A fitted model's guesses for possibly hypothetical materials (not simulated directly).

When SrMn2F10 [C2] is calculated with ML-HSE06, the magnetic moment is 0.00 μB per atom.
When CoAs2Br4 [P42/mbc] is calculated with ML-r2SCAN+U, the magnetic moment is 0.00 μB per atom.
We ran ML-r2SCAN on SrPd5C3 [P-3] and found that its magnetic moment is 0.00 μB per atom.
We ran ML-r2SCAN on Ce5Sn3N (cerium tin nitride) [P63/mcm] and found that its magnetic moment is 0.59 μB per atom.